Estimates for ideal, clean interfaces

Calculations on a Gd₃NbO₇ (010) [Cmcm]/BaS (100) [Fm3̄m] stack with ML-r2SCAN+rVV10 yield a work of separation per unit area of 0.59 J/m2. With ML-r2SCAN+rVV10, we obtain for R-3m Bi2Te3(0001) on Pbcn AlTaO4(001) a work of separation per unit area of 0.27 J/m2. With ML-r2SCAN+rVV10, we obtain for a Ti (101̄0) [P6₃/mmc]/CrO₂ (110) [P4₂/mnm] stack a work of separation per unit area of 6.08 J/m2. Calculations on a GdSb (100) [Fm3̄m]/NaH (100) [Fm3̄m] stack with ML-r2SCAN+rVV10 (remark: this method failed a lab check: work of separation) yield a work of separation per unit area of 0.64 J/m2. With ML-r2SCAN+rVV10, we obtain for a Fe (110) [Im3̄m]/NdOCl (001) [P4/nmm] stack (remark: this method failed a lab check: work of separation) a work of separation per unit area of 0.64 J/m2. With ML-r2SCAN+rVV10, we obtain for a V (110) [Im3̄m]/Zr₂Ni (211) [I4/mcm] stack a work of separation per unit area of 4.11 J/m2. With ML-r2SCAN+rVV10, we obtain for an YSF (101̄0) [P6₃/mmc]/CsPbBr₃ (010) [Pnma] stack a work of separation per unit area of 0.44 J/m2. Calculations on a Pt₂Si (101) [I4/mmm]/MgMoO₄ (010) [C2/m] stack with ML-r2SCAN+rVV10 (remark: this method failed a lab check: work of separation) yield a work of separation per unit area of 0.37 J/m2. Calculations on Ama2 Sr2SnS4(010) on F-43m VFeSb(110) with ML-r2SCAN+rVV10 yield a work of separation per unit area of 1.58 J/m2. With ML-r2SCAN+rVV10, we obtain for an AlN (0001)B [P6₃mc]/ZnO (101̄0) [P6₃mc] stack a work of separation per unit area of 2.71 J/m2. With ML-r2SCAN+rVV10, we obtain for an YGa₂ (0001) [P6/mmm]/K₂PtCl₄ (201) [P4/mmm] stack (remark: this method failed a lab check: work of separation) a work of separation per unit area of 2.13 J/m2. Calculations on an Ag (111) [Fm3̄m]/InSe (0001) [P6₃/mmc] stack with ML-r2SCAN+rVV10 (remark: this method failed a lab check: work of separation) yield a work of separation per unit area of 0.59 J/m2. With ML-r2SCAN+rVV10, we obtain for a RuTe₂ (110) [Pa3̄]/SiC (110) [F4̄3m] stack a work of separation per unit area of 1.43 J/m2. Calculations on Mo (110) on a ZrSi (210) (FeB structure) substrate with ML-r2SCAN+rVV10 (remark: this method has passed no lab check, and failed one on pairs that react) yield an interface separation energy of 4.3 J/m2. Calculations on a BaTiO₃ (112̄0) [R3m]/ZnIn₂Se₄ (100) [I4̄] stack with ML-r2SCAN+rVV10 yield a work of separation per unit area of 0.26 J/m2. With ML-r2SCAN+rVV10, we obtain for F-43m InP(110) on Fm-3m GeTe(110) a work of separation per unit area of 0.82 J/m2. With ML-r2SCAN+rVV10, we obtain for Pm-3n Nb3Sn(100) on Fm-3m ThSe(100) a work of separation per unit area of 2.06 J/m2. Calculations on P-31m Ta2N(10-10) on F-43m ZnS(110) with ML-r2SCAN+rVV10 (remark: this method failed a lab check: work of separation) yield a work of separation per unit area of 1.91 J/m2. With ML-r2SCAN+rVV10, we obtain for a Rh (111) [Fm3̄m]/BiOCl (001) [P4/nmm] stack (remark: this method failed a lab check: work of separation) a work of separation per unit area of 0.6 J/m2. Calculations on P-6m2 NbN(10-11) on Fm-3m Pt(100) with ML-r2SCAN+rVV10 yield a work of separation per unit area of 5.19 J/m2. With ML-r2SCAN+rVV10, we obtain for a NiSi₃P₄ (102) [I4̄2m]/Zr₃GeO₈ (001) [I4̄2m] stack a work of separation per unit area of 0.83 J/m2. Calculations on a GaSb (100) [F4̄3m]/RbNdS₂ (101̄4) [R3̄m] stack with ML-r2SCAN+rVV10 yield a work of separation per unit area of 0.6 J/m2. Calculations on a NbSi₂ (0001) [P6₂22]/ScPd₃ (111) [Pm3̄m] stack with ML-r2SCAN+rVV10 yield a work of separation per unit area of 3.81 J/m2. With ML-r2SCAN+rVV10, we obtain for a Mn₂Au (103) [I4/mmm]/LaVO₄ (010) [P2₁/c] stack (remark: this method failed a lab check: work of separation) a work of separation per unit area of 1.24 J/m2. Calculations on Tl(0001) on Li2O(110) (antifluorite structure) with ML-r2SCAN+rVV10 (remark: this method failed a lab check: a work of adhesion's change between two substrates) yield an interface separation energy of 0.53 J/m2. Calculations on a MgB₂ (101̄1) [P6/mmm]/K₂PtS₂ (011) [Immm] stack with ML-r2SCAN+rVV10 (remark: this method failed a lab check: work of separation) yield a work of separation per unit area of 0.63 J/m2. With ML-r2SCAN+rVV10, we obtain for a CsPbF₃ (110) [Pm3̄m]/CdS (110) [F4̄3m] stack a work of separation per unit area of 0.48 J/m2. Calculations on Pnma YF3(111) on F-43m InSb(110) with ML-r2SCAN+rVV10 yield a work of separation per unit area of 0.48 J/m2. With ML-r2SCAN+rVV10, we obtain for I4/mmm TiH2(101) on I4/mmm Bi2O2Se(112) (remark: this method failed a lab check: work of separation) a work of separation per unit area of 1.25 J/m2. Calculations on Im-3m W(111) on Pnma Sn2S3(001) with ML-r2SCAN+rVV10 (remark: this method failed a lab check: work of separation) yield a work of separation per unit area of 2.86 J/m2. With ML-r2SCAN+rVV10, we obtain for a LaSb (100) [Fm3̄m]/MgGeP₂ (110) [I4̄2d] stack (remark: this method failed a lab check: work of separation) a work of separation per unit area of 0.87 J/m2. With ML-r2SCAN+rVV10, we obtain for Ni (111) on a HfSi₂ (111) (C49 structure) substrate (remark: this method has passed no lab check, and failed one on pairs that react) an interface separation energy of 4.06 J/m2.